Learned estimates of DFT results for materials that may not exist.

ML-DFT (r2SCAN) run on HfNiRuGa in F4̄3m finished: interband part of Im ε(ω) at a photon energy of 5 eV = 14
ML-DFT (r2SCAN) run on BaPdTi₂Sn in Imm2 finished: interband part of Im ε(ω) at a photon energy of 5 eV = 6.9